Surrogate-model predictions

When the Fe_Al-V_O pair in α-Al2O3 is calculated with surrogate HSE06 (remark: shallow levels aren't counted), the transition level above valence band (+3/+2) is 0.15 eV.
When interstitial H next to interstitial Ni in polar orthorhombic HfO2 is calculated with ML-HSE06 (remark: shallow levels aren't counted), the transition level above valence band (+2/+1) is 2.93 eV.